Surrogate-model predictions

compound, symmetry, case, method, remark, result
HfZrO4, Pc, "La_Hf-Zr_i pair, an ordered alloy", ML-estimated HSE06, shallow levels aren't counted, E(-1/-2) − E_VBM 5.11 eV
wurtzite BeO, -, complex of As substituting for O and a Ta atom occupying a Be site, ML-estimated HSE06, shallow levels aren't counted, thermodynamic +5/+4 level above the valence band 0.41 eV
2H-AlN, -, P on Al's site next to interstitial Fe, ML-estimated HSE06, shallow levels aren't counted, thermodynamic charge transition level (+2/0) from the valence band 3.5 eV
4H-SiC, P63mc, "Ga on Si's site next to vanadium (V, which isn't a vacancy) on Si's site", ML-predicted DFT-HSE06, shallow levels aren't counted, transition level above valence band (-1/-2) 2.56 eV
β-Si3N4, -, C_Si-Se_N complex, estimated HSE06, shallow levels aren't counted, +1/0 thermodynamic level (from VBM) 3.13 eV
bixbyite In2O3, -, Fe_In-Zn_In pair, estimated HSE06, shallow levels aren't counted, location of ε(0/-1) above the valence band edge 1.21 eV
2H-MoS2, P63/mmc, Mg-on-Mo substitution as a nearest neighbour of one H atom in an interstitial position, surrogate HSE06, shallow levels aren't counted, transition level above valence band (-1/-2) 1 eV
wurtzite ZnO, -, In_Zn-Cu_i complex, ML-predicted HSE06, shallow levels aren't counted, (+2/0) level measured from the valence band maximum 2.52 eV
zinc-blende SiGe, F-43m, "As on Ge's site next to S on Ge's site, an ordered alloy", ML-predicted HSE06, shallow levels aren't counted, +2/+1 level relative to the VBM 0.29 eV
β-Ga2O3, -, Mg_Ga-Ta_Ga complex, ML-HSE06, shallow levels aren't counted, +1/0 thermodynamic level (from VBM) 3.79 eV
monoclinic ZrO2, -, substitutional S on the O site and the Y_Zr substitutional defect on neighbouring sites, estimated HSE06, shallow levels aren't counted, transition level above valence band (+3/+1) 1.62 eV
"zircon, ZrSiO4", -, arsenic in place of one zirconium atom paired with a F_O substitution, estimated HSE06, shallow levels aren't counted, transition level above valence band (-2/-4) 5.9 eV
tungstenite (WS2), P63/mmc, Hf on W's site next to Mg on W's site, ML-HSE06, shallow levels aren't counted, thermodynamic 0/-1 level above the valence band 0.1 eV
diamond cubic Si, Fd-3m, Ge_Si-Pd_Si pair, ML-HSE06, shallow levels aren't counted, ε(0/-1) referenced to the valence band edge 0.94 eV
wurtzite GaN, -, Ge occupying one Ga site directly beside an extra Na atom between lattice sites, estimated HSE06, shallow levels aren't counted, position of the +2/0 level above the VBM 3.14 eV
zinc-blende GaAs, F-43m, "arsenic vacancy paired with an extra, interstitial chlorine atom", estimated HSE06, shallow levels aren't counted, energy of the -1/-2 transition above the valence band top 1.21 eV